Calculated results with some random noise added

Vanadium (V, which isn't a vacancy) on Si's site next to interstitial H in 4H-SiC (P63mc) was studied in approximate HSE, where its binding energy (energy released on pairing) for vanadium_{Si}[0] + Hᵢ[+] → (vanadium_{Si}–Hᵢ)[+] equals 0.53 eV. Within approximate HSE, the (Cl_{O}–C_{Al}) defect complex in sapphire (Al₂O₃) (remark: C_Al–Cl_O(-4) can rearrange into a lower defect; C_Al–Cl_O(-4) has rearranged away from the named sites; C_Al–Cl_O(-4) may not be converged; C_Al–Cl_O can rearrange into a lower defect; the host may rearrange around C_Al(-3); the host may rearrange around Cl_O(-1)) is found to have a binding energy (energy released on pairing) for C_{Al}[3-] + Cl_{O}[-] → (C_{Al}–Cl_{O})[4-] of 6.6 eV. Within approximate HSE, Cu on Ga's site next to S on As's site in zinc-blende GaAs (F-43m) is found to have a binding energy (energy released on pairing) for Cu_{Ga}[2-] + S_{As}[+] → (Cu_{Ga}–S_{As})[-] of 0.86 eV. Interstitial sulfur (Sᵢ) diffusion in tetragonal OSn (P4/nmm) (tetragonal, neutral) was studied in approximate r²SCAN, where its E_mig within the (0 0 1) plane equals 1.5 eV.